Estimated by a model fitted to DFT

| Compound | Theory | Remark | Ideal work of separation [J/m2] |
|---|---|---|---|
| tetragonal ZrH2 (101)/cubic Fe3Al (110) stack | estimated r2SCAN+rVV10 | - | 2.86 |
| hexagonal Ru (10-11)/monoclinic Sr2Ru3O10 (100) stack | estimated r2SCAN+rVV10 | - | 2.36 |
| P63mc MoN(11-20) on I41/amd BaCu2O2(100) | estimated r2SCAN+rVV10 | this method failed a lab check: work of separation | 1.64 |
| cubic SrTiO3 (110)/rhombohedral CaSnO3 (10-14) stack | estimated r2SCAN+rVV10 | - | 1.93 |